formula & space group & system & functional & remark & result \\
\hline
Zr$_{3}$CrTe$_{8}$ & No. 166 & - & ML-r2SCAN meta-GGA & - & intraband plasma energy at the r2SCAN level 2.43 eV \\
Ca$_{2}$La$_{3}$P$_{6}$ & No. 12 & - & ML-HSE06 hybrid DFT & - & predicted VBM–CBM gap 0.00 eV \\
a-(SiO$_{2}$)$_{0.621}$(B$_{2}$O$_{3}$)$_{0.13}$(ZrO$_{2}$)$_{0.249}$ & - & - & ML-r²SCAN with HSE06's shift & a learned potential made the glass; this method failed a lab check & predicted Tauc band gap 5.95 eV \\
(114) Ga$_{3}$Co$_{4}$Cr surface & No. 139 & - & ML-r2SCAN meta-GGA & - & surface energy per unit area 1.87 J m-2 \\
MgLi$_{2}$Cl$_{4}$ & No. 65 & native Cl interstitial (Cl$_\text{i}$), under the most favorable growth conditions for the defect & ML-r²SCAN with HSE06 band edges & further charges may be stable & formation energy with the Fermi level at midgap 3.01 eV \\
hexagonal magnesium diboride (10$\bar{1}$0) on top of tetragonal Ca$_{4}$As$_{2}$O (101) & - & - & ML-r²SCAN+rVV10 & this method failed a lab check & ideal work of separation (W$_{sep}$) 1.92 J m-2 \\
barium monogermanide on a cadmium sulfide (0001) substrate & - & - & ML-r2SCAN meta-GGA & - & interface energy -1.77 J m-2 \\
cubic K$_{2}$Pt (111) on top of rhombohedral magnesium cyanamide (01$\bar{1}$2) & - & - & ML-r²SCAN+rVV10 & this method failed a lab check & ideal work of separation (W$_{sep}$) 0.29 J m-2 \\